Predictions of a model fitted to DFT for known or invented materials (not calculations).

Y$_3$Al (Pnma), (010)-oriented surface / ML-r2SCAN / specific surface energy: 1.13 J m⁻²
melt-quenched amorphous Ge$_4$Sb$_{25}$S$_{71}$ (at.%) / ML-r2SCAN with HSE06's shift (remark: a learned potential made the glass; this method failed a lab check) / estimated Tauc bandgap E$_g$: 1.86 eV
amorphous Al76La11Y7Hf6 oxide / ML-r2SCAN+rVV10 (remark: a learned potential made the glass) / tensile modulus: 132 GPa
film of YAg(100) on SrSe(100) / ML-r2SCAN+rVV10 with HSE06 band edges (remark: this method failed a lab check) / Φ$_{Bn}$: 0.22 eV
FrK$_2$As (P6$_3$cm) / ML-r2SCAN / effective mass of holes: 2.86 mₑ
Cmcm YGe3(010) on F-43m AlAs(100) / ML-r2SCAN+rVV10 with HSE06 band edges (remark: this method failed a lab check) / Φ$_{Bn}$: 0.88 eV
VMoP$_2$ (Imm2) / ML-r2SCAN / estimated electronic band gap: 0.00 eV
AgGaS$_2$(101) deposited on K$_2$Te(110) / ML-r2SCAN+rVV10 (remark: this method failed a lab check) / ideal work of separation: 0.64 J m⁻²